Estimates from a network trained on simulations for materials that may not exist (not simulated directly).

[ML-DFT-HSE06] AcTa7O19 in P-6c2, #188: electronic dielectric constant = 4.60
[ML-DFT-r2SCAN] Ba2SnTe3 in P-3m1: r2SCAN electronic dielectric constant = 8.3
[ML-DFT-r2SCAN] FeRu2Bi in Fm-3m, #225: bulk modulus B = 193 GPa
[ML-r²SCAN+rVV10 with HSE06 band edges] Cu3Al (100) contact to B3 SrSe (110) (remark: this method failed a lab check): n-type Schottky barrier height = 1.20 eV
[ML-DFT-HSE06] RbZnMoF6 in Imma: estimated band gap = 3.76 eV
[ML-r²SCAN+rVV10 with HSE06 band edges] monolayer ZrS3 on Ru(0001) (remark: this method failed a lab check): n-type Schottky barrier height = 0.19 eV
[ML-GW (G0W0@r²SCAN)] Be12Si8BAsO24 in P-43m, #215: estimated band gap = 5.84 eV
[ML-r²SCAN+rVV10] La2(CN2)3 in R-3c, #167: bulk modulus B = 66 GPa
[ML-DFT-r2SCAN] CaPb3Zr4O12(001) surface in P1, #1: γ_surf = 1.00 J/m^2
[ML-DFT-HSE06] SrCu2S2 in I4/mmm: estimated band gap = 1.93 eV
[ML-r²SCAN+U] Ca2Mg3O8 in P-1, (01-1) surface, from the bulk band edges: ionization potential (IP) = 5.27 eV
[ML-DFT-r2SCAN] K6WN4 in P4_2/nmc, #137, neutral potassium monovacancy, K-rich: defect formation energy = 1.05 eV
[ML-r²SCAN+rVV10] amorphous La54Ca46 oxide (remark: a learned potential made the glass): Young's modulus E = 70 GPa
[ML-r²SCAN, quasi-harmonic to first order] Co5Cu2Pt5Rh3 in P-6: direction-averaged linear expansion coefficient α_L(300 K) computed with the r2SCAN functional = 11.2 ppm/°C
[ML-DFT-r2SCAN] Sb3Hf/a-SiO2 (remark: a learned potential made the glass): unrelaxed W_ad = 0.15 J/m^2
[ML-r²SCAN+rVV10] a-WO3-Na2O-ZrO2 (molar ratio 68.2:17.6:14.1) (remark: a learned potential made the glass): density = 5.24 g/cm³
[ML-r²SCAN+U] ZnW2O4 in Fd-3m, #227, W_Zn–Zn_W double antisite, charge: 0: ΔE for site exchange of a nearby atom pair = 2.84 eV
[ML-DFT-r2SCAN] a-B63Ni37 (remark: a learned potential made the glass): density = 6.29 g/cm³
[ML-DFT-HSE06] RbVOF4 in Pnma, #62: electronic dielectric constant = 2.24
[ML-r²SCAN+rVV10] Cu (100)/Ba2In2O5 (100) (remark: this method failed a lab check): separation work = 2.02 J/m^2
[ML-r²SCAN+rVV10] a-S96In4 (remark: a learned potential made the glass): E_form = 0.01 eV per atom
[ML-r²SCAN, without spin-orbit coupling, over all directions] Ce2N2Te in I4/mmm, #139: electron effective mass m* = 16.0 m₀
[ML-DFT-r2SCAN] Ti5Si3/c-BN (110) Schottky junction: interfacial energy = 3.11 J/m^2
[ML-DFT-r2SCAN] BaSiBi2 in C2/c, #15: enthalpy of formation = -0.45 eV per atom